Surrogate-model predictions

baddeleyite-type HfO2, interstitial Li next to interstitial N by surrogate HSE06 -> binding energy (attraction positive) for Li_i(+1) + N_i(-1) → Li_i–N_i(0) 0.64 eV
3C-SiC, P on the C sublattice adjacent to the N-on-Si substitution by ML-predicted HSE06 -> reaction energy gain for N_Si(0) + P_C(+1) → N_Si–P_C(+1) 1.3 eV